crystal, symmetry, case, functional, surface energy [J/m²]
(10-10)-oriented Hf2ZrCdN2 surface, P63/mmc, -, ML-DFT-LDA, 1.93
Ho5AlSe5, C2/m, (101) surface, ML-r2SCAN meta-GGA, 0.63
(103)-oriented SnCdP14 surface, Pnma, -, ML-r2SCAN meta-GGA, 0.21
LaWN3, C2/c, (22-1) surface, ML-r2SCAN meta-GGA, 1.16
(10-11)-oriented BiY2Te surface, P-6m2, -, ML-r2SCAN meta-GGA, 0.82
Hf6Al5C3N7, I4mm, (211) surface, ML-r2SCAN meta-GGA, 2.08
(21-30)-oriented CuCo16Zn7Ge16 surface, P-6m2, -, ML-GGA-PBEsol, 1.59
(100)-oriented AuPrSb2 surface, P4/nmm, -, ML-r2SCAN+rVV10, 1.03
Pd2SnS4, P-42m, (211) surface, ML-r2SCAN meta-GGA, 0.52
(010)-oriented CaSnTeSe surface, Pmc21, -, ML-r2SCAN+rVV10, 0.39
(001)-oriented PaTe surface, I41md, -, ML-r2SCAN+rVV10, 1.06
Ta6GaC4, Cmcm, (130) surface, ML-r2SCAN meta-GGA, 1.95
(110)-oriented ZrBa2S4 surface, I4/mmm, -, ML-r2SCAN meta-GGA, 0.50
Co3Ir4Al, P4/mmm, (211) surface, ML-r2SCAN meta-GGA, 2.41
(210)-oriented Co3MgC surface, Pm-3m, -, ML-GGA-PBEsol, 2.68
Na2Cd3GeO6, C2/m, (201) surface, ML-r2SCAN meta-GGA, 0.80